Properties predicted by machine learning for known or invented materials (not simulated directly).

[ML-r²SCANh] Cd₂BeTe₃ in Cmc2₁: ε(0) = 9.7
[ML-DFT-r2SCAN] ZrRu₃ in Pm3̄m: electrical resistivity at 300 K = 17.4 μΩ cm
[ML-r²SCAN+rVV10] Sr2HfO4 in P42/ncm, (001) surface: surface energy σ = 1.01 J/m2
[ML-DFT-r2SCAN] TiMnSi in I4₁/amd: electrical resistivity at 300 K = 58 μΩ cm
[ML-HSE06+SOC] InₓGa₁₋ₓAs (x = 0.625)/AlₓGa₁₋ₓAs (x = 0.1875) grown on InP(001) (remark: this method failed a lab check): E_c(Al₀.₁₈₇₅Ga₀.₈₁₂₅As) - E_c(In₀.₆₂₅Ga₀.₃₇₅As) = 0.44 eV
[ML-DFT-PBEsol] PdRh₃ in Cmcm, (131) slab: surface energy σ = 2.21 J/m2
[ML-r²SCAN+rVV10] amorphous B₃₅.₄Bi₃.₂Ti₁.₂O₆₀.₂ (remark: a learned potential made the glass): density ρ = 2.63 g/cm3
[ML-DFT-r2SCAN] Sc6Nb2Ge2Ru7Rh2 in R3m: plasma frequency ω_p = 2.19 eV
[ML-r²SCAN+rVV10] CdSe(110) (F4̄3m)/HfSiO₄(101) (I4₁/amd) (remark: this method failed a lab check): work of separation = 0.67 J/m2
[ML-DFT-HSE06] ZnTa2O6 in P42/mnm, Co on Zn's site (remark: further charges may be stable): transition level ε(+/0) measured from the VBM = 1.27 eV
[ML-r²SCAN with hybrid band edges] Al₀.₈Ti₀.₂O₁.₃₇N₀.₁₅ in contact with GaN (remark: a learned potential made the glass; this method failed a lab check): E_c(Al₀.₈Ti₀.₂O₁.₃₇N₀.₁₅) - E_c(GaN) = 1.70 eV
[ML-r²SCAN on a learned potential's paths] K₂LiAs₃O₉ in Pn3̄, Li vacancy hopping, ion charge: 4, path: the easiest: activation energy for migration = 1.15 eV
[ML-GW (G0W0@HSE06)] HgSnAs₂ in I4̄2d: predicted band gap = 0.00 eV
[ML-DFT-r2SCAN] BiMg₂AlO₆ in R3, bismuth–oxygen anti-site defect pair, charge: 0: close anti-site pair energy = 9.02 eV
[an ML model of a learned potential] amorphous Si₂₁.₄La₇.₉Ti₈.₂O₄₅.₇N₁₆.₉: density ρ = 3.84 g/cm3
[ML-DFT-r2SCAN] amorphous FeMoB (atomic ratio Fe:Mo:B = 67:3:30) (remark: a learned potential made the glass): formation energy per atom (E_form) = 0.00 eV atom⁻¹
[ML-DFT-r2SCAN] InP(100)/MoPt₂Si₃ interface: interfacial energy = 0.79 J/m2
[ML-r²SCAN+rVV10] amorphous Si₂₁.₆B₁₆.₃O₅₀.₉N₁₁.₂ (remark: a learned potential made the glass): formation energy per atom (E_form) = -2.40 eV atom⁻¹
[ML-DFT-HSE06] MgMnTe₂ in I4̄2d, vacant Te site (remark: further charges may be stable): transition level ε(0/−) measured from the VBM = 2.48 eV
[ML-DFT-r2SCAN] Mg₇InCu₁₄Ni₂ in C2: plasma frequency ω_p = 5.15 eV
[ML-DFT-r2SCAN] Ta₅Nb₄V in P4/mmm, tantalum–vanadium anti-site defect pair, charge: 0: close anti-site pair energy = -0.07 eV
[ML-r²SCAN with HSE06's shift] amorphous SnS (atomic ratio Sn:S = 35:65) (remark: a learned potential made the glass; this method failed a lab check): predicted optical gap E_opt from Tauc extrapolation = 1.32 eV
[ML-DFT-r2SCAN] Nd₅Ni₂Bi in I4/mcm: plasma frequency ω_p = 2.08 eV
[ML-r²SCAN with HSE06 band edges] InAlAs₂(001)/WIr interface (remark: this method failed a lab check): Schottky barrier to the conduction band = 0.65 eV